lutetium orthoniobate (LuNbO4) (C2/c) by ML-r2SCAN meta-GGA => low-frequency dielectric constant 20.4